Estimates, from a fitted model

For each compound: ML-estimated heat conductivity [W/(m K)]; ML-estimated formation enthalpy [eV/atom]; ML-estimated highest phonon frequency [cm⁻¹]; ML-estimated rigidity [GPa]
RbH3S2: 1.7, -0.58, 2760, 4.77
AgPSe2: 0.76, -0.14, 404, 14.4
Ge3O12Y4: 5.1, -3.1, 847, 53
Mg0.96Be0.04S: 5.4, -1.7, 336, 50
Br4I2K2Te: 0.47, -1.0, 202, 6.7
AsSb2Se3: 0.73, -0.20, 234, 17.4
InGe0.9Hf0.1Te3 (space group #148): 0.59, -0.30, 272, 14.1
La2Se9W2: 1.0, -1.0, 302, 18.9
Er1.95Gd0.05Si2O7: 4.0, -3.6, 1062, 66
CuCr1.5Sn0.5S4: 1.5, -0.73, 389, 36.9
Zr1.12Ir0.98Ge0.054Sb0.846: 6.6, -1.0, 228, 69
Lu(GaO2)3: 7.1, -2.7, 773, 79
V1.1Se0.51Te1.49: 2.8, -0.52, 279, 17.8
Cr2GeO4: 3.6, -2.1, 722, 70
Na0.485Ag0.015GePb1.75S4: 0.62, -0.58, 424, 16.0
Ba5Al2Sb6: 0.9, -1.0, 260, 19.2
Ce4Sb5: 1.3, -1.2, 171, 33.6
Ca0.5Sr0.5F2: 4.4, -4.2, 352, 36.7
SrBe2P2: 7.9, -0.8, 561, 55
Mn3S6Si2: 2.9, -0.9, 581, 24.7
Nb3P: 5.8, -0.69, 405, 94
AgCeSe2: 1.0, -1.5, 169, 23.6
SrFe2Sb1.38P0.62: 2.4, -0.56, 332, 35.1
Ca2DyP3Zn: 1.9, -1.3, 333, 42.1